Predictions of a model fitted to DFT for real and hypothetical materials (not simulated directly)

When Y<sub>6</sub>TiCo<sub>4</sub>Ge<sub>11</sub> (space group Pmmm) is calculated with ML-DFT (r2SCAN), the min(E<sub>non</sub>-FM) − E<sub>FM</sub> is -5 meV per magnetic atom.
When MoRhSb (space group Pnma) is calculated with ML-DFT (r2SCAN), the min(E<sub>non</sub>-FM) − E<sub>FM</sub> is -9 meV per magnetic atom.
We ran ML-DFT (r2SCAN) on LaFe<sub>6</sub>Ru<sub>4</sub> (space group R-3m) and found that its min(E<sub>non</sub>-FM) − E<sub>FM</sub> is 1 meV per magnetic atom.
When CrIn6Cu (space group Fm-3m) is calculated with ML-DFT (r2SCAN), the min(E<sub>non</sub>-FM) − E<sub>FM</sub> is -10 meV per magnetic atom.